crystal & space group & functional & remark & result \\
\hline
TaRu/GaN(000$\bar{1}$) Schottky contact & - & ML-r2SCAN with HSE06 band edges & this method failed a lab check & n-type barrier height 0.66 eV \\
Rb2Si4O9 & P63/m & ML-r2SCAN & - & ion-clamped dielectric constant (r²SCAN) 2.67 \\
(210) tetragonal Ag1 Mg6 Sn1 surface & P4/mmm & ML-r2SCAN & - & surface energy σ 0.73 J m-2 \\
triclinic F1 Hf1 La2 Nb1 O7 & P$\bar{1}$ & ML-HSE06 & - & static dielectric constant κ 19.5 \\